Surrogate-model predictions for known or invented materials (not first-principles results)

GaAs/In0.6875Ga0.3125As0.4375P0.5625 grown on GaAs(110) / ML-HSE06+SOC (remark: this method failed a lab check) / valence band offset (first layer relative to the second layer) 0.0 eV